| Crystal | Space group | Theory | Result |
|---|---|---|---|
| Ge<sub>4</sub>La<sub>2</sub>Pd<sub>3</sub>Ti | P3m1 | ML-r²SCAN | density of states at the Fermi level 0.430 per eV per atom |
| CaNi<sub>2</sub>O<sub>8</sub>P<sub>2</sub> | R-3 | ML-r2SCAN+U | m<sub>h</sub> (∥ ab) 6.8 m₀ |
| O<sub>4</sub>SZn<sub>2</sub> | C2/c | ML-r2SCAN+U | constant-volume specific heat (Cv, 298 K) 0.549 kJ/(kg K) |
| Bi<sub>3</sub>Ge<sub>3</sub>Nb<sub>10</sub>O<sub>25</sub> | Pn-3 | ML-r²SCAN | ρ 6.63 g cm⁻³ |
| In11S16 | P-4m2 | ML-r²SCAN | interband imaginary permittivity ε″ at 1 eV 0.331 |
| YbPtSn | Amm2 | ML-r²SCAN | inverse volume compressibility 95 GPa |
| Bi<sub>2</sub>Fe<sub>7</sub>N<sub>2</sub>Ta | I4/mmm | ML-r2SCAN+rVV10 | smallest intraband plasma frequency 1.44 eV |
| Au2SSe | Cm | ML-r2SCAN+rVV10 | κ<sub>min</sub> 0.341 W m-1 K-1 |